These calculated values have been blurred a little, so none is exact

monoclinic HfO2, complex formed by a substitutional Al impurity at the Hf site and a substitutional Ca impurity at the Hf site by approximate HSE06 => E_b (isolated defects minus complex) for n-type limit, E_F = E_c 0.35 eV
β-Ga2O3 [C2/m], Li on Ga's site next to a vacancy of O by approximate HSE06 => E_b (isolated defects minus complex) for Li_Ga^× + V_O^•• -> (Li_Ga-V_O)^•• 1 eV
hexagonal GaN, complex formed by a substitutional Fe impurity at the Ga site and a substitutional Zn impurity at the Ga site by approximate HSE06 => E_b (isolated defects minus complex) for p-type limit, E_F = E_v 0.03 eV